Machine-learning estimates, not calculations

surrogate r²SCAN+rVV10 predicts that the Tl(0001)/orthorhombic perovskite-type NaTaO3(010) interface (remark: this method failed a lab check: a work of adhesion's change between two substrates) has a work of separation of 0.47 J/m². surrogate r²SCAN+rVV10 gives BP(100) on top of ZnTe(100) a work of separation of 2.2 J/m². surrogate r²SCAN+rVV10 predicts that Ir3Si(101) on top of LuRh2(111) has a work of separation of 4.81 J/m². surrogate r²SCAN+rVV10 gives ZrW2(111) on top of ZnO(10-10) (remark: this method failed a lab check: work of separation) a work of separation of 2.94 J/m². surrogate r²SCAN+rVV10 gives I41md NbAs(001) on P21/c Ba3As14(010) (remark: this method failed a lab check: work of separation) a work of separation of 2.35 J/m². surrogate r²SCAN+rVV10 gives Pd(111) on top of Ge2Sb2Te5(0001) (remark: this method failed a lab check: work of separation) a work of separation of 1.76 J/m². surrogate r²SCAN+rVV10 gives LaGaO3(001) on top of KAuO2(001) a work of separation of 0.33 J/m². surrogate r²SCAN+rVV10 gives Nb2GaC(0001) on top of HoHg(110) a work of separation of 3.35 J/m². surrogate r²SCAN+rVV10 gives Cr2AlC(0001) on top of Mo2N(101) a work of separation of 5.27 J/m². surrogate r²SCAN+rVV10 predicts that P-31c Ti3O(0001) on Pnma YAlO3(110) (remark: this method failed a lab check: work of separation) has a work of separation of 2.75 J/m². surrogate r²SCAN+rVV10 gives NiSb(10-10) on top of Cs2P3(100) (remark: this method failed a lab check: work of separation) a work of separation of 0.49 J/m². surrogate r²SCAN+rVV10 predicts that P-6m2 MoC(11-20) on P4/nmm SnO(001) (remark: this method failed a lab check: work of separation) has a work of separation of 1.39 J/m². surrogate r²SCAN+rVV10 predicts that CoSn(0001) on top of NbGa3(001) has a work of separation of 3.41 J/m². surrogate r²SCAN+rVV10 predicts that Fd-3m YPt2(111) on Pm-3m RuAl(111) has a work of separation of 3.96 J/m². surrogate r²SCAN+rVV10 gives Ag(100) on top of Tl2O(0001) (remark: this method failed a lab check: work of separation) a work of separation of 0.97 J/m². surrogate r²SCAN+rVV10 predicts that W2C(111) on top of Mo2C(010) has a work of separation of 5.22 J/m². surrogate r²SCAN+rVV10 gives Im-3m Li(110) on P63mc GaN(10-10) (remark: this method failed a lab check: work of separation) a work of separation of 1.82 J/m². surrogate r²SCAN+rVV10 gives Cu(100) on top of Ta2C(0001) a work of separation of 4.35 J/m². surrogate r²SCAN+rVV10 predicts that NiSb(10-10) on top of CsAgO(101) (remark: this method failed a lab check: work of separation) has a work of separation of 0.42 J/m². surrogate r²SCAN+rVV10 predicts that P6/mmm YCu5(10-10) on Cmcm YGe3(010) has a work of separation of 3.03 J/m². surrogate r²SCAN+rVV10 gives hexagonal NbN(10-10) on top of BaHfN2(001) (remark: this method failed a lab check: work of separation) a work of separation of 1.14 J/m². surrogate r²SCAN+rVV10 predicts that cubic TaN(100) on top of RuTe2(100) (remark: this method failed a lab check: work of separation) has a work of separation of 1.97 J/m². surrogate r²SCAN+rVV10 gives Ir2Si(100) on top of SnO(001) (remark: this method failed a lab check: work of separation) a work of separation of 2.08 J/m². surrogate r²SCAN+rVV10 predicts that Ni3S2(10-11) on top of NaBiO3(0001) (remark: this method failed a lab check: work of separation) has a work of separation of 0.76 J/m². surrogate r²SCAN+rVV10 gives Ni(100) on top of ErSb(100) a work of separation of 2.58 J/m². surrogate r²SCAN+rVV10 gives P4/mmm TaRu(111) on P6/mmm LaZn5(10-10) a work of separation of 3.91 J/m². surrogate r²SCAN+rVV10 gives Fm-3m HoN(100) on Pn-3m SiC2N4(100) a work of separation of 0.94 J/m². surrogate r²SCAN+rVV10 predicts that PdCoO2(0001) on top of AlInN2(010) [wurtzite (10-10)] (remark: this method failed a lab check: work of separation) has a work of separation of 3.26 J/m². surrogate r²SCAN+rVV10 gives Mg3Sb2(0001) on top of hexagonal ZnS(0001)B a work of separation of 1.24 J/m². surrogate r²SCAN+rVV10 predicts that the Pt(001)/B-ended aluminium diboride-type VB2(0001) interface (remark: this method has passed no lab check, and failed one on pairs that react) has a work of separation of 4.43 J/m². surrogate r²SCAN+rVV10 gives I4/mcm Fe2B(211) on Imma BaAg2(011) a work of separation of 1.66 J/m². surrogate r²SCAN+rVV10 predicts that Gd2BiO2(101) on top of CaIn2P2(0001) (remark: this method failed a lab check: work of separation) has a work of separation of 1.11 J/m².